{"formula": "monoclinic Zr₄TiN₃", "sg": "#12", "case": "neutral nitrogen-site vacancy (VN), at the N-rich extreme", "xc": "ML-r2SCAN meta-GGA", "formation energy [eV]": 4.0}
{"formula": "LuNiBC", "sg": "P4/nmm", "case": "neutral B vacancy, B-rich", "xc": "ML-r2SCAN meta-GGA", "formation energy [eV]": 2.7}
{"formula": "ZnSe", "sg": "F-43m", "case": "neutral Zn vacancy, Zn-rich", "xc": "ML-r2SCAN+rVV10", "formation energy [eV]": 3.7}
{"formula": "rhombohedral GdCd₇Zn₈AsTe₇Se₈", "sg": "#160", "case": "neutral zinc-site vacancy (VZn), at the Zn-rich extreme", "xc": "ML-r2SCAN+rVV10", "formation energy [eV]": 2.2}
{"formula": "orthorhombic Mg₂AsN₃", "sg": "#36", "case": "neutral magnesium-site vacancy (VMg), at the Mg-rich extreme", "xc": "ML-r2SCAN meta-GGA", "formation energy [eV]": 6.7}
{"formula": "Ba2Mg3HfGe4", "sg": "P-4m2", "case": "neutral Hf vacancy, Hf-rich", "xc": "ML-r2SCAN meta-GGA", "formation energy [eV]": 1.5}
{"formula": "AlTi2N", "sg": "Cmmm", "case": "neutral N vacancy, N-rich", "xc": "ML-r2SCAN meta-GGA", "formation energy [eV]": 4.5}
{"formula": "tetragonal Nb₅VIr₂", "sg": "#115", "case": "neutral vanadium-site vacancy (v_V), at the V-rich extreme", "xc": "ML-r2SCAN meta-GGA", "formation energy [eV]": 2.9}
{"formula": "CaLaPdAg", "sg": "F-43m", "case": "neutral La vacancy, La-rich", "xc": "ML-r2SCAN meta-GGA", "formation energy [eV]": 2.0}
{"formula": "trigonal ScFeTeO₆", "sg": "#163", "case": "neutral oxygen-site vacancy (VO), at the O-rich extreme", "xc": "ML-r2SCAN+U", "formation energy [eV]": 3.1}
{"formula": "tetragonal Sc₃NiCo₂", "sg": "#123", "case": "neutral scandium-site vacancy (VSc), at the Sc-rich extreme", "xc": "ML-r2SCAN meta-GGA", "formation energy [eV]": 3.0}
{"formula": "rhombohedral Zn₃AlPS₃", "sg": "#160", "case": "neutral sulfur-site vacancy (VS), at the S-rich extreme", "xc": "ML-r2SCAN+rVV10", "formation energy [eV]": 4.1}
{"formula": "cubic FeBi₂", "sg": "#225", "case": "neutral iron-site vacancy (VFe), at the Fe-rich extreme", "xc": "ML-r2SCAN meta-GGA", "formation energy [eV]": -0.5}
{"formula": "tetragonal Pt₁₂In₃Bi", "sg": "#123", "case": "neutral bismuth-site vacancy (VBi), at the Bi-rich extreme", "xc": "ML-r2SCAN meta-GGA", "formation energy [eV]": 1.6}
{"formula": "orthorhombic SrTaO₃", "sg": "#62", "case": "neutral oxygen-site vacancy (VO), at the O-rich extreme", "xc": "ML-r2SCAN meta-GGA", "formation energy [eV]": 6.3}
{"formula": "monoclinic KRb₂TiTl₂Cr₆O₂₄", "sg": "#12", "case": "neutral titanium-site vacancy (VTi), at the Ti-rich extreme", "xc": "ML-r2SCAN+U", "formation energy [eV]": 12.5}
{"formula": "FrNbF6", "sg": "P42/mcm", "case": "neutral F vacancy, F-rich", "xc": "ML-r2SCAN meta-GGA", "formation energy [eV]": 5.4}
{"formula": "orthorhombic Dy₂CuMnSe₅", "sg": "#36", "case": "neutral selenium-site vacancy (VSe), at the Se-rich extreme", "xc": "ML-r2SCAN meta-GGA", "formation energy [eV]": 1.1}
{"formula": "Ca5Sn9Te10SeS3", "sg": "R3m", "case": "neutral Se vacancy, Se-rich", "xc": "ML-r2SCAN meta-GGA", "formation energy [eV]": 3.3}
{"formula": "Ti4Cu4MoO5", "sg": "Pmmn", "case": "neutral O vacancy, O-rich", "xc": "ML-r2SCAN meta-GGA", "formation energy [eV]": 5.1}
{"formula": "triclinic CeHf₃O₈", "sg": "#1", "case": "neutral hafnium-site vacancy (VHf), at the Hf-rich extreme", "xc": "ML-r2SCAN meta-GGA", "formation energy [eV]": 14.9}
{"formula": "rhombohedral YKO₂", "sg": "#166", "case": "neutral oxygen-site vacancy (VO), at the O-rich extreme", "xc": "ML-r2SCAN meta-GGA", "formation energy [eV]": 7.2}
{"formula": "Li2CuPd3", "sg": "Cmmm", "case": "neutral Cu vacancy, Cu-rich", "xc": "ML-r2SCAN meta-GGA", "formation energy [eV]": 1.3}
{"formula": "triclinic TlAgSnAs₂S₅", "sg": "#2", "case": "neutral sulfur-site vacancy (VS), at the S-rich extreme", "xc": "ML-r2SCAN meta-GGA", "formation energy [eV]": 1.3}
{"formula": "ScAuO3", "sg": "Pbcm", "case": "neutral O vacancy, O-rich", "xc": "ML-r2SCAN meta-GGA", "formation energy [eV]": 2.2}
{"formula": "Ca10Ti5Fe11Mo9", "sg": "F222", "case": "neutral Mo vacancy, Mo-rich", "xc": "ML-r2SCAN meta-GGA", "formation energy [eV]": 1.8}
{"formula": "orthorhombic Y₂Cu₂Ga", "sg": "#71", "case": "neutral yttrium-site vacancy (VY), at the Y-rich extreme", "xc": "ML-r2SCAN meta-GGA", "formation energy [eV]": 2.5}
{"formula": "cubic IrTh₂", "sg": "#225", "case": "neutral thorium-site vacancy (VTh), at the Th-rich extreme", "xc": "ML-r2SCAN meta-GGA", "formation energy [eV]": 2.5}
{"formula": "monoclinic Ag₂Hg₂GeO₅", "sg": "#5", "case": "neutral germanium-site vacancy (VGe), at the Ge-rich extreme", "xc": "ML-r2SCAN meta-GGA", "formation energy [eV]": 7.8}
{"formula": "cubic indium(III) nitride", "sg": "#225", "case": "neutral nitrogen-site vacancy (VN), at the N-rich extreme", "xc": "ML-r2SCAN meta-GGA", "formation energy [eV]": 0.4}
{"formula": "orthorhombic La₃SnN₂", "sg": "#59", "case": "neutral nitrogen-site vacancy (VN), at the N-rich extreme", "xc": "ML-r2SCAN meta-GGA", "formation energy [eV]": 2.1}
{"formula": "monoclinic Cu₂ZnGeTe₂P₂", "sg": "#5", "case": "neutral phosphorus-site vacancy (VP), at the P-rich extreme", "xc": "ML-r2SCAN meta-GGA", "formation energy [eV]": 1.3}